Formula; Symmetry; Method; Result
Ba3Ge2; P43212; ML-DFT (r2SCAN); electronic dielectric constant 19
VLi3O4; I-42m; ML-DFT (r2SCAN); ε_∞ (r2SCAN) 3.1
GaScMgS4; Imma; ML-DFT (r2SCAN); ε_∞ (r2SCAN) 6.3
Mg2CaAs6O18; P-1; ML-r2SCAN+U; electronic dielectric constant 3.3